body-centered cubic zinc, isolated Pt solute atom | ML-r²SCAN | E_sol relative to the pure solute element: -1.15 eV
Bi0.62Ti0.22W0.11Ge0.05O1.8 glass | ML-r2SCAN with HSE06's shift (remark: a learned potential made the glass; this method failed a lab check) | predicted Tauc-plot optical bandgap: 3.56 eV
Rh2PtTc (space group P4/mmm), (001) surface | ML-r²SCAN | vacuum work function: 5.02 eV
junction between In0.8125Ga0.1875As0.9375P0.0625 and InP, (001) orientation, at the in-plane lattice constant of In0.8125Al0.1875P | ML-HSE06+SOC (remark: this method failed a lab check) | conduction-band edge of InP above that of In0.8125Ga0.1875As0.9375P0.0625: 0.40 eV
Ca3Ag2Pd9 (space group Pmmn), (0 2 1) face | ML-r²SCAN | γ_surf: 1.22 J/m2
hexagonal Hf5Si3 (10-10)/tetragonal Mo2N (001) interface | ML-r2SCAN+rVV10 (remark: this method failed a lab check) | ideal work of separation: 4.12 J/m2
BeO (beryllium oxide) (space group P42/mnm), N_O | ML-r2SCAN with HSE06 band edges (remark: further charges may be stable) | ε(-1/0) − Ev: 3.05 eV
Li2O2 (lithium peroxide) (space group P-62m), N_O | ML-HSE (remark: further charges may be stable) | ε(0/+1) − Ev: 1.02 eV
Ag2ZnTiS4 (space group I-4), (1 1 0) face | ML-r²SCAN | γ_surf: 0.50 J/m2
Ag3Co12Mg (space group P4/mmm) | ML-r²SCAN | predicted VBM–CBM gap: 0.00 eV
Sb (0001) on top of Sr-ended SrHfO3 (101) (orthorhombic perovskite structure) | ML-r2SCAN+rVV10 with HSE06 band edges | n-type Schottky barrier height: 3.75 eV
rhombohedral RbErS2 (10-14) deposited on cubic Cu3VSe4 (110) | ML-r2SCAN+rVV10 with HSE06 band edges (remark: 4f levels left out) | valence-band edge of RbErS2 above that of Cu3VSe4: -0.87 eV